Surrogate-model predictions

| Crystal | Functional | Remark | Work of separation per unit area [J/m²] |
|---|---|---|---|
| Rh₂P (111) grown on CaZnF₄ (112) | estimated r2SCAN+rVV10 | this method failed a lab check: work of separation | 0.77 |
| Pm-3m K3OI(110) on Fd-3m Gd2Ti2O7(110) | estimated r2SCAN+rVV10 | - | 0.57 |
| P-3m1 Ti2O(10-10) on R-3c Ni3C(01-12) | estimated r2SCAN+rVV10 | - | 5.05 |
| LuRh₂ (111) grown on ZrCl₂ (0001) | estimated r2SCAN+rVV10 | this method failed a lab check: work of separation | 0.61 |